cubic GaN (110) on cubic BaF2 (110); ML-r²SCAN+rVV10 with HSE06 band edges; valence band lineup (GaN measured from BaF2) 4.09 eV
P63mc MgTe(10-10) on Cmcm AgCuS(010); ML-r²SCAN+rVV10 with HSE06 band edges; valence band lineup (MgTe measured from AgCuS) -0.66 eV
α-Li3N (10-10) on orthorhombic Ge2ON2 (110); ML-r²SCAN+rVV10 with HSE06 band edges; valence band lineup (Li3N measured from Ge2ON2) 2.53 eV
P-4m2 Ga2AsP(100) [zincblende (110)] on Fm-3m RbBr(100); ML-r²SCAN+rVV10 with HSE06 band edges; valence band lineup (Ga2AsP measured from RbBr) 2.07 eV
trigonal Ho2O2Se (0001) on tetragonal MgH2 (100); ML-r²SCAN+rVV10 with HSE06 band edges (remark: 4f levels left out); valence band lineup (Ho2O2Se measured from MgH2) 1.60 eV
tetragonal CuGaS2 (110) on cubic MgS (100), lattice match 2; ML-r²SCAN+rVV10 with HSE06 band edges; valence band lineup (CuGaS2 measured from MgS) 1.29 eV
P4/nmm BiOI(001) on Fm-3m MgO(100); ML-r²SCAN+rVV10 with HSE06 band edges; valence band lineup (BiOI measured from MgO) -0.53 eV
tetragonal CuBSe2 (110) on cubic InP (110); ML-r²SCAN+rVV10 with HSE06 band edges; valence band lineup (CuBSe2 measured from InP) 0.31 eV
tetragonal Ba2CaWO6 (101) on tetragonal K2HgO2 (001); ML-r²SCAN+rVV10 with HSE06 band edges; valence band lineup (Ba2CaWO6 measured from K2HgO2) 0.53 eV
Fm-3m NaH(100) on Fm-3m CaSe(100); ML-r²SCAN+rVV10 with HSE06 band edges; valence band lineup (NaH measured from CaSe) -1.04 eV
cubic InP (100) on tetragonal CuAlS2 (101); ML-r²SCAN+rVV10 with HSE06 band edges; valence band lineup (InP measured from CuAlS2) 0.54 eV
B1 LiF (100) on hexagonal BN (0001), lattice match 2; ML-r²SCAN+rVV10 with HSE06 band edges; valence band lineup (LiF measured from BN) -2.92 eV
tetragonal TmOI (001) on rhombohedral NaLuS2 (10-14); ML-r²SCAN+rVV10 with HSE06 band edges (remark: 4f levels left out); valence band lineup (TmOI measured from NaLuS2) -1.11 eV
trigonal La2O2S (01-11) on TiO2 (112) (I4_1/amd); ML-r²SCAN+rVV10 with HSE06 band edges; valence band lineup (La2O2S measured from TiO2) 1.45 eV
tetragonal TeO2 (100) on monoclinic HfO2 (10-1); ML-r²SCAN+rVV10 with HSE06 band edges; valence band lineup (TeO2 measured from HfO2) 0.49 eV
rhombohedral KErTe2 (0001) on cubic OsSi (110); ML-r²SCAN+rVV10 with HSE06 band edges (remark: 4f levels left out); valence band lineup (KErTe2 measured from OsSi) 0.41 eV
I-42d SiO2(101) on C2/c BiO2(100); ML-r²SCAN+rVV10 with HSE06 band edges; valence band lineup (SiO2 measured from BiO2) -2.96 eV
tetragonal Li2CN2 (101) on monoclinic La2Si2O7 (001); ML-r²SCAN+rVV10 with HSE06 band edges; valence band lineup (Li2CN2 measured from La2Si2O7) 1.83 eV
tetragonal PrOBr (001) on tetragonal Bi2OS2 (001); ML-r²SCAN+rVV10 with HSE06 band edges (remark: 4f levels left out); valence band lineup (PrOBr measured from Bi2OS2) -2.16 eV
monoclinic As2Te3 (201) on rhombohedral double perovskite Ba2BiSbO6 (01-12); ML-r²SCAN+rVV10 with HSE06 band edges; valence band lineup (As2Te3 measured from Ba2BiSbO6) 0.12 eV
matlockite-type BaHCl (001) on kesterite-type Cu2ZnSnS4 (100); ML-r²SCAN+rVV10 with HSE06 band edges; valence band lineup (BaHCl measured from Cu2ZnSnS4) 0.04 eV
tetragonal LaOF (101) on tetragonal Rb2HgO2 (001), lattice match 2; ML-r²SCAN+rVV10 with HSE06 band edges; valence band lineup (LaOF measured from Rb2HgO2) -2.15 eV
cubic SrF2 (110) on cubic MgAl2O4 (110); ML-r²SCAN+rVV10 with HSE06 band edges; valence band lineup (SrF2 measured from MgAl2O4) -2.29 eV
half-Heusler NbFeSb (110) on monoclinic BiVO4 (010); ML-r²SCAN+rVV10 with HSE06 band edges; valence band lineup (NbFeSb measured from BiVO4) 2.21 eV